{"formula": "Si0.5Al0.26Zr0.24OxNy glass (N/(N+O) = 0.24)", "xc": "ML-r2SCAN with HSE06's shift", "remark": "a learned potential made the glass; this method failed a lab check", "estimated Tauc-plot optical bandgap [eV]": 4.22}
{"formula": "amorphous Al0.64Sc0.28Nb0.08Ox", "xc": "ML-r2SCAN with HSE06's shift", "remark": "a learned potential made the glass; this method failed a lab check", "estimated Tauc-plot optical bandgap [eV]": 4.75}
{"formula": "Ge41Se39Si20 glass", "xc": "ML-r2SCAN with HSE06's shift", "remark": "a learned potential made the glass; this method failed a lab check", "estimated Tauc-plot optical bandgap [eV]": 0.93}
{"formula": "amorphous Fe54Ti41Lu5 oxide", "xc": "ML-r2SCAN with HSE06's shift", "remark": "a learned potential made the glass; this method failed a lab check", "estimated Tauc-plot optical bandgap [eV]": 3.95}
{"formula": "As7Ge15Se43Te35 glass", "xc": "ML-r2SCAN with HSE06's shift", "remark": "a learned potential made the glass; this method failed a lab check", "estimated Tauc-plot optical bandgap [eV]": 1.04}
{"formula": "amorphous Hf64Al36 oxynitride with 48% N", "xc": "ML-r2SCAN with HSE06's shift", "remark": "a learned potential made the glass; this method failed a lab check", "estimated Tauc-plot optical bandgap [eV]": 3.53}
{"formula": "Si0.88Al0.12OxNy glass (N/(N+O) = 0.2)", "xc": "ML-r2SCAN with HSE06's shift", "remark": "a learned potential made the glass; this method failed a lab check", "estimated Tauc-plot optical bandgap [eV]": 5.94}
{"formula": "amorphous Si73Mg18La9 oxynitride with 21% N", "xc": "ML-r2SCAN with HSE06's shift", "remark": "a learned potential made the glass; this method failed a lab check", "estimated Tauc-plot optical bandgap [eV]": 5.66}
{"formula": "amorphous Se67Ti14Al11Mg8 oxide", "xc": "ML-r2SCAN with HSE06's shift", "remark": "a learned potential made the glass; this method failed a lab check", "estimated Tauc-plot optical bandgap [eV]": 4.19}
{"formula": "Ge34S44Se22 glass", "xc": "ML-r2SCAN with HSE06's shift", "remark": "a learned potential made the glass; this method failed a lab check", "estimated Tauc-plot optical bandgap [eV]": 1.93}
{"formula": "Ta0.54Ti0.27Nb0.19O2.365 glass", "xc": "ML-r2SCAN with HSE06's shift", "remark": "a learned potential made the glass; this method failed a lab check", "estimated Tauc-plot optical bandgap [eV]": 4.28}
{"formula": "amorphous Hf51Lu25La24 oxynitride with 8% N", "xc": "ML-r2SCAN with HSE06's shift", "remark": "a learned potential made the glass; this method failed a lab check", "estimated Tauc-plot optical bandgap [eV]": 4.32}
{"formula": "Ge43S40Sn17 glass", "xc": "ML-r2SCAN with HSE06's shift", "remark": "a learned potential made the glass; this method failed a lab check", "estimated Tauc-plot optical bandgap [eV]": 0.65}
{"formula": "W0.6Si0.21Nb0.19O2.695 glass", "xc": "ML-r2SCAN with HSE06's shift", "remark": "a learned potential made the glass; this method failed a lab check", "estimated Tauc-plot optical bandgap [eV]": 4.09}
{"formula": "S11Sb7Te62Zn20 glass", "xc": "ML-r2SCAN with HSE06's shift", "remark": "a learned potential made the glass; this method failed a lab check", "estimated Tauc-plot optical bandgap [eV]": 0.71}
{"formula": "Si0.68Al0.32OxNy glass (N/(N+O) = 0.45)", "xc": "ML-r2SCAN with HSE06's shift", "remark": "a learned potential made the glass; this method failed a lab check", "estimated Tauc-plot optical bandgap [eV]": 5.25}